- amorphous Nb51B49 oxide: ML-r2SCAN+rVV10 (remark: a learned potential made the glass) Young's modulus 54 GPa
- a-Si$_{0.71}$La$_{0.2}$Al$_{0.09}$O$_{1.855}$: ML-r2SCAN+rVV10 (remark: a learned potential made the glass) Young's modulus 69 GPa
- amorphous Co$_{0.39}$Ta$_{0.31}$Ca$_{0.09}$B$_{0.21}$ alloy: ML-DFT (r2SCAN) (remark: a learned potential made the glass; the modulus is about 15% above a fully relaxed glass's) Young's modulus 136 GPa
- melt-quenched amorphous ZnO–MgO–Ga2O3–WO3 (77.7 mol% ZnO, 11.4 mol% MgO, 3.6 mol% Ga2O3, 7.3 mol% WO3): ML-r2SCAN+rVV10 (remark: a learned potential made the glass) Young's modulus 91 GPa
- amorphous Ge26Sn10Se24S40: ML-r2SCAN+rVV10 (remark: a learned potential made the glass) Young's modulus 20.1 GPa
- amorphous Ca$_{0.38}$Fe$_{0.29}$Ga$_{0.09}$P$_{0.24}$ alloy: ML-DFT (r2SCAN) (remark: a learned potential made the glass; the modulus is about 15% above a fully relaxed glass's) Young's modulus 53 GPa
- amorphous Fe$_{0.83}$Si$_{0.1}$P$_{0.07}$ alloy: ML-DFT (r2SCAN) (remark: a learned potential made the glass; the modulus is about 15% above a fully relaxed glass's) Young's modulus 150 GPa
- melt-quenched amorphous ZnO–WO3 (92 mol% ZnO, 8 mol% WO3): ML-r2SCAN+rVV10 (remark: a learned potential made the glass) Young's modulus 85 GPa
- amorphous Ta59Hf21Sr13Sc7 oxide: ML-r2SCAN+rVV10 (remark: a learned potential made the glass) Young's modulus 97 GPa
- a-Ni$_{0.66}$N$_{0.34}$: ML-DFT (r2SCAN) (remark: a learned potential made the glass; the modulus is about 15% above a fully relaxed glass's) Young's modulus 110 GPa
- amorphous Fe$_{0.61}$Co$_{0.26}$Zr$_{0.13}$ alloy: ML-DFT (r2SCAN) (remark: a learned potential made the glass; the modulus is about 15% above a fully relaxed glass's) Young's modulus 137 GPa
- a-Ti$_{0.62}$Ge$_{0.38}$O$_{2}$: ML-r2SCAN+rVV10 (remark: a learned potential made the glass) Young's modulus 88 GPa
- a-HfZrO$_{x}$N$_{y}$ (Hf:Zr = 96:4, O:N = 24:76): ML-r2SCAN+rVV10 (remark: a learned potential made the glass) Young's modulus 171 GPa
- a-In$_{0.32}$Sb$_{0.27}$Te$_{0.41}$: ML-r2SCAN+rVV10 (remark: a learned potential made the glass) Young's modulus 29.6 GPa
- amorphous Se59W41 oxide: ML-r2SCAN+rVV10 (remark: a learned potential made the glass) Young's modulus 37.2 GPa
- a-Al$_{0.26}$Te$_{0.4}$Se$_{0.34}$: ML-r2SCAN+rVV10 (remark: a learned potential made the glass) Young's modulus 23.4 GPa
- a-Co$_{0.42}$H$_{0.58}$ (1.881 g/cc): ML-r2SCAN+rVV10 (remark: a learned potential made the glass) Young's modulus 119 GPa
- a-Sn$_{0.63}$Zr$_{0.25}$W$_{0.12}$O$_{2.12}$: ML-r2SCAN+rVV10 (remark: a learned potential made the glass) Young's modulus 116 GPa
- a-SiYBO$_{x}$N$_{y}$ (Si:Y:B = 81:15:4, O:N = 88:12): ML-r2SCAN+rVV10 (remark: a learned potential made the glass) Young's modulus 83 GPa
- amorphous Se52Ba39Mo9 oxide: ML-r2SCAN+rVV10 (remark: a learned potential made the glass) Young's modulus 32.9 GPa
- amorphous Bi56Ni39Hf5 oxide: ML-r2SCAN+rVV10 (remark: a learned potential made the glass) Young's modulus 56 GPa
- amorphous Sb64Se20Te16: ML-r2SCAN+rVV10 (remark: a learned potential made the glass) Young's modulus 25.8 GPa
- a-Si$_{0.68}$Zr$_{0.32}$O$_{2}$: ML-r2SCAN+rVV10 (remark: a learned potential made the glass) Young's modulus 72 GPa
- a-La$_{0.61}$Ca$_{0.3}$Al$_{0.09}$O$_{1.35}$: ML-r2SCAN+rVV10 (remark: a learned potential made the glass) Young's modulus 75 GPa